# Learned estimates of DFT results

Compound  Symmetry  Functional  ε″ (interband, 1.5 eV)
CaLa₄Ga₅ intermetallic  P4/mmm, #123  ML-r²SCAN  35.1
Se₄CoAg  P4/mmm, #123  ML-r²SCAN  17.9
AgSnSi2S4  Fmm2  ML-r²SCAN  3.63
WAu₂Sc intermetallic  Fm3̄m, #225  ML-r²SCAN  20.0
Li₂Zr₃Al₃Pt₆Rh₄  P6̄2m, #189  ML-r²SCAN  24.7
GeNiSb  P4₂/mmc, #131  ML-r²SCAN  36.2
Ti14C13Bi  R3m  ML-r²SCAN  18.1
Ba₂Co₆GaAl intermetallic  R3̄m, #166  ML-r²SCAN  22.4